Surrogate-model predictions

Q: What does ML-estimated r2SCAN+rVV10 give for C2/m TaSb2(10-1) on P63/mmc CuScO2(10-10) (remark: this method failed a lab check: work of separation)?
A: The ideal work of separation is 0.7 J/m².

Task: estimate the ML-estimated r2SCAN+rVV10 result for I4/mcm Zr2Ni(110) on P6/mmm ThIr5(0001).
Answer: ideal work of separation 6.8 J/m²

Task: estimate the ML-estimated r2SCAN+rVV10 result for Cu3Sn(001) on BaCu2Se2(100) (remark: this method failed a lab check: work of separation).
Answer: ideal work of separation 1.5 J/m²

Q: What does ML-estimated r2SCAN+rVV10 give for I4/mcm W2B(001) on I-42d CaGeN2(001) (remark: this method failed a lab check: work of separation)?
A: The ideal work of separation is 3.9 J/m².